Rough figures, taken from calculations and perturbed at random

| crystal | case | theory | remark | result |
|---|---|---|---|---|
| polar orthorhombic HfO2 | C on O's site | approximate HSE06 | - | E(+3/+2) − E_VBM 3.32 eV |
| θ-Al2O3 | interstitial Cr atom [+3], unpaired electrons: 3 | approximate HSE06 | r2SCAN's barrier changed by +0.47 eV from the smaller supercell to the larger, so it may not be converged in the cell's size; In r2SCAN a form with the displaced host atom further from the guest, or the host further rearranged, lies up to 0.2 eV below the lowest compact form | kinetic barrier to long-range diffusion (along [0 1 0]) 1.69 eV |
| c-Si | In_Si-Sn_Si pair | approximate HSE06 | - | binding energy (positive if they attract) (between neutral defects) -0.06 eV |
| α-GaN | 1NN complex of Li at an interstitial site with Sc on the Ga sublattice | approximate HSE06 | - | stabilization energy of the pair in Sc_Ga(0) + Li_i(+1) → Sc_Ga–Li_i(+1) 0.13 eV |
| monoclinic ZrO2 | nearest-neighbor pair of Sc in place of one Zr atom and substitutional Mg on the Zr sublattice | approximate HSE06 | - | equilibrium binding energy at mid-gap -0.32 eV |